orthorhombic Zn2HfO4 [No. 60] | ML-r2SCANh (remark: without LO-TO splitting) | top optical phonon: 743 cm⁻¹
tetragonal Y2SnN3 (110) surface [No. 139] | ML-r2SCAN | work function: 2.82 eV